# Estimates from a network trained on simulations for real and hypothetical materials

sodium hexafluorobismuthate (space group R-3, No. 148) | ML-r²SCAN | high-frequency dielectric constant ε_∞ 2.08
In6Sn4Pb2O21 (space group C2/c) | ML-HSE06 | high-frequency dielectric constant ε_∞ 4.32
Ta3GeAuO10 (space group C2/c) | ML-r²SCAN | high-frequency dielectric constant ε_∞ 5.38
RaMg6O(PO4)4 (space group R-3m, No. 166) | ML-r²SCAN | high-frequency dielectric constant ε_∞ 2.66
Na2CaV4Cd2O16 (space group C2/c, No. 15) | ML-r²SCAN | high-frequency dielectric constant ε_∞ 3.45
Tl4Sn3PbCl12 (space group Pnma, No. 62) | ML-r²SCAN | high-frequency dielectric constant ε_∞ (r2SCAN) 4.44
Y3Ge9B36C (space group R3m, No. 160) | ML-r²SCAN | high-frequency dielectric constant ε_∞ 9.9
FrCoO2 (space group Cmcm) | ML-HSE06 | high-frequency dielectric constant ε_∞ 3.75
TlIO2F2 (space group P2_1, No. 4) | ML-r²SCAN | high-frequency dielectric constant ε_∞ 3.38
InGa11As12 (space group P3m1) | ML-r²SCAN | high-frequency dielectric constant ε_∞ (r2SCAN) 11.7
C12H10O16Tb2 (space group P-1, No. 2) | ML-r2SCAN and r2SCAN+rVV10 | high-frequency dielectric constant ε_∞ 2.90
Ba2GaTaO6 (space group P21) | ML-HSE06 | high-frequency dielectric constant ε_∞ 4.15
HfSnO4 (space group P2_12_12, No. 18) | ML-r²SCAN | high-frequency dielectric constant ε_∞ 4.21
strontium zirconium selenide (space group Pnma, No. 62) | ML-r²SCAN | high-frequency dielectric constant ε_∞ (r2SCAN) 9.1
Li3MgBe2InTe6 (space group C2/c, No. 15) | ML-r2SCAN and r2SCAN+rVV10 | high-frequency dielectric constant ε_∞ 6.54
CaMg2PN (space group Cmcm, No. 63) | ML-r2SCAN and HSE06 | high-frequency dielectric constant ε_∞ 6.48
Zn2SrWO6 (space group P-1, No. 2) | ML-HSE06 | high-frequency dielectric constant ε_∞ 3.81
Mg2CdSe3 (space group Cc, No. 9) | ML-r²SCAN | high-frequency dielectric constant ε_∞ 4.83
Nd2Mg6Sn9HgO28 (space group P-1, No. 2) | ML-r²SCAN | high-frequency dielectric constant ε_∞ (r2SCAN) 3.90
Na15CaIn4O9F11 (space group Pm, No. 6) | ML-r2SCAN and HSE06 | high-frequency dielectric constant ε_∞ 2.55
AsSbS3 (space group Ima2) | ML-r2SCAN and r2SCAN+rVV10 | high-frequency dielectric constant ε_∞ 7.21
Bi2Ge2O7 (space group Cc) | ML-HSE06, on the structure from r2SCAN+rVV10 | ε_∞ (HSE06) 4.29
Zn2S3O (space group Cc, No. 9) | ML-r²SCAN | high-frequency dielectric constant ε_∞ (r2SCAN) 5.13
BaCaSi2P4 (space group I-4) | ML-r²SCAN | high-frequency dielectric constant ε_∞ 8.7